Machine-learning estimates, not calculations

compound  space group  system  method  result
monoclinic ZrO2  -  Mg-for-Zr substitution adjacent to a Re-for-Zr substitution  ML-predicted DFT-HSE06  association energy (Fermi energy at the conduction band edge, positive if bound) -0.57 eV
2H-MoS2  P63/mmc, #194  Ti-for-Mo substitution adjacent to interstitial vanadium  estimated DFT-HSE06  association energy (Ti(Mo)^{2-} + vanadium(i)^{2+} → (Ti(Mo)-vanadium(i))^{0}, positive if bound) 1.98 eV
cubic CdTe  -  C-for-Te substitution adjacent to interstitial H  surrogate DFT-HSE06  association energy (neutral defects, positive if bound) 2.48 eV
cubic ZnS  -  Hf-for-Zn substitution adjacent to a Mg-for-Zn substitution  surrogate DFT-HSE06  association energy (Hf(Zn)^{0} + Mg(Zn)^{0} → (Hf(Zn)-Mg(Zn))^{0}, positive if bound) 0.12 eV